- ScWN3(1 1 0) (Cmcm): ML-r2SCAN adsorption energy of S by r2SCAN -0.3 eV
- K2NiC2(10-10) (P-3m1): an ML model of the study of adsorption in HSE06+D4 (starting from r2SCAN+rVV10's structures) adsorption energy of H by HSE06+D4 0.0 eV
- Sr3MoO6(0 0 1) (P1): ML-RPBE adsorption energy of H by RPBE -0.7 eV
- Y2FeSi2(0 1 0) (Immm): ML-RPBE adsorption energy of H by RPBE -0.7 eV
- TaBeGa(1 0 0) (C2/m): an ML model of the study of adsorption in HSE06+D4 (starting from r2SCAN's structures) adsorption energy of O by HSE06+D4 -1.6 eV
- Nb14FePt(1 1 0) (P4/mmm): an ML model of the study of adsorption in HSE06 (starting from r2SCAN's structures) adsorption energy of S by HSE06 -3.5 eV
- ThNi2Sn2 (I4/mmm), (112) surface: an ML model of the study of adsorption in HSE06+D4 (starting from r2SCAN's structures) adsorption energy of C by HSE06+D4 2.6 eV
- Mg2SnK2Te5(1110) (I-4m2): ML-RPBE adsorption energy of N by RPBE 1.6 eV
- Mn2FePdC(1 0 0) (P4/mmm): an ML model of the study of adsorption in HSE06+D4 (starting from r2SCAN's structures) adsorption energy of N by HSE06+D4 -0.8 eV
- ErMoB2(1 0 0) (Pnma): ML-r2SCAN adsorption energy of H by r2SCAN -1.2 eV
- BaPd3Se2(2 0 -3) (C2/m): an ML model of the study of adsorption in HSE06 (starting from r2SCAN's structures) adsorption energy of S by HSE06 -0.6 eV
- MgNaSb (F-43m), (100) surface: ML-RPBE adsorption energy of H by RPBE 0.9 eV